ML-DFT (r2SCAN) predicts that amorphous Co₈₄Ta₁₂W₄ alloy (remark: a learned potential made the glass) has a formation energy of 0.11 eV/atom. ML-r²SCAN+rVV10 gives amorphous 82CaO-6.7Ga₂O₃-5.6In₂O₃-5.6ZnO (mol%) (remark: a learned potential made the glass) a formation energy of -2.71 eV/atom.